Estimated by a model fitted to DFT

With estimated r²SCAN+rVV10, we obtain for Fm-3m Mg2Sn(111) on Amm2 BaTiO3(100) an interface separation energy of 1.4 J m⁻².
Calculations on a platinum(100)/sodium oxide (110) stack with estimated r²SCAN+rVV10 (remark: this method failed a lab check: work of separation) yield an interface separation energy of 1.96 J m⁻².
Calculations on P42/mnm RuO2(110) on P4/mmm TiAl(110) with estimated r²SCAN+rVV10 yield an interface separation energy of 4.97 J m⁻².
Calculations on lithium metasilicate (100) (lithium metasilicate structure) with an antimony(0001) overlayer with estimated r²SCAN+rVV10 (remark: this method failed a lab check: a work of adhesion's change between two substrates) yield a work of interfacial separation per unit area of 0.22 J m⁻².